Estimated by a model fitted to DFT

We ran surrogate r2SCAN+rVV10 on Fd-3m ScNi2(111) on I41md NbAs(103) and found that its separation work is 3.1 J m-2.